Machine-learning estimates, not calculations

{"compound": "monoclinic molybdenum dioxide (100) on BaAg₂(011)", "method": "ML-predicted r²SCAN+rVV10", "interface separation energy [J/m²]": 1.26}
{"compound": "Cmcm VB(111) on I4/m Ti5Se4(110)", "method": "ML-predicted r²SCAN+rVV10", "interface separation energy [J/m²]": 2.1}
{"compound": "Pm-3m YPt3(100) on P63/mmc Ti2AlN(0001)", "method": "ML-predicted r²SCAN+rVV10", "interface separation energy [J/m²]": 5.77}
{"compound": "Ru(0001) on AlF3(10−10) (rhombohedral trifluoride structure)", "method": "ML-predicted r²SCAN+rVV10", "remark": "this method failed a lab check: a work of adhesion's change between two substrates", "work of interfacial separation per unit area [J/m²]": 0.59}
{"compound": "YbIn(111) on CaMgC₂O₆(10-14)", "method": "ML-predicted r²SCAN+rVV10", "remark": "this method failed a lab check: work of separation", "interface separation energy [J/m²]": 0.74}
{"compound": "Im-3m V(111) on I4/mmm WSi2(101)", "method": "ML-predicted r²SCAN+rVV10", "interface separation energy [J/m²]": 4.98}
{"compound": "palladium(110) on scandium(III) selenide (001)", "method": "ML-predicted r²SCAN+rVV10", "remark": "this method failed a lab check: work of separation", "interface separation energy [J/m²]": 2.1}
{"compound": "AlInAs₂(001) [zincblende (100)] on Cu₂CdSiTe₄(001)", "method": "ML-predicted r²SCAN+rVV10", "interface separation energy [J/m²]": 0.74}
{"compound": "Ru₂B₃(10-10) on zinc tin antimonide (110)", "method": "ML-predicted r²SCAN+rVV10", "remark": "this method failed a lab check: work of separation", "interface separation energy [J/m²]": 1.87}
{"compound": "hexagonal cobalt(0001) on Mo₃Ga(111)", "method": "ML-predicted r²SCAN+rVV10", "interface separation energy [J/m²]": 4.26}
{"compound": "P63/mmc Ru(10-10) on Pc Ag2ZnSiS4(010)", "method": "ML-predicted r²SCAN+rVV10", "remark": "this method failed a lab check: work of separation", "interface separation energy [J/m²]": 1.98}
{"compound": "Sb(0001) on SrMoO4(112) (scheelite structure)", "method": "ML-predicted r²SCAN+rVV10", "remark": "this method failed a lab check: a work of adhesion's change between two substrates", "work of interfacial separation per unit area [J/m²]": 0.32}
{"compound": "Ni₂In₃(01-11) on LaMg(100)", "method": "ML-predicted r²SCAN+rVV10", "interface separation energy [J/m²]": 2.14}
{"compound": "Pm-3m CuAu3(110) on Cmc21 Sr2Nb2O7(010)", "method": "ML-predicted r²SCAN+rVV10", "remark": "this method failed a lab check: work of separation", "interface separation energy [J/m²]": 1.02}
{"compound": "Ta₆S(001) on sodium iodide (110)", "method": "ML-predicted r²SCAN+rVV10", "remark": "this method failed a lab check: work of separation", "interface separation energy [J/m²]": 0.68}
{"compound": "Ca₃GeO(121) on ceria(111)", "method": "ML-predicted r²SCAN+rVV10", "interface separation energy [J/m²]": 1.4}